Estimated by a model fitted to DFT

surrogate r2SCAN+rVV10 predicts that the cubic lithium iodide (110)/trigonal CaMg2Bi2 (0001) interface has a W_sep of 0.38 J/m².

surrogate r2SCAN+rVV10 gives the cubic aluminum (111)/orthorhombic calcium titanate (100) interface (remark: this method failed a lab check: work of separation) a W_sep of 1.13 J/m².

surrogate r2SCAN+rVV10 predicts that the hexagonal titanium silicon carbide (0001)/orthorhombic magnesium silicon nitride (010) interface (remark: this method failed a lab check: work of separation) has a W_sep of 3.15 J/m².

surrogate r2SCAN+rVV10 gives the cubic ScPd3 (111)/cubic CuAu3 (100) interface a W_sep of 3.19 J/m².

surrogate r2SCAN+rVV10 predicts that the orthorhombic platinum digermanide (110)/cubic cesium (100) interface has a W_sep of 1.11 J/m².

surrogate r2SCAN+rVV10 predicts that the cubic aluminum (100)/hexagonal ZrNi3 (10-10) interface has a W_sep of 4.01 J/m².

surrogate r2SCAN+rVV10 gives the cubic Pd13Te3 (100)/cubic ZrRh3 (100) interface a W_sep of 3.93 J/m².

surrogate r2SCAN+rVV10 gives the cubic lutetium monosulfide (100)/tetragonal molybdenum disilicide (001) interface a W_sep of 2 J/m².

surrogate r2SCAN+rVV10 gives the tetragonal titanium trialuminide (112)/cubic lanthanum dihydride (110) interface a W_sep of 1.33 J/m².

surrogate r2SCAN+rVV10 gives the cubic calcium (110)/hexagonal magnesium (10-10) interface a W_sep of 1.14 J/m².

surrogate r2SCAN+rVV10 gives the cubic CuAu3 (100)/tetragonal scandium vanadate (101) interface (remark: this method failed a lab check: work of separation) a W_sep of 0.94 J/m².

surrogate r2SCAN+rVV10 predicts that the hexagonal Nb2AlC (0001)/cubic palladium diarsenide (111) interface has a W_sep of 3.95 J/m².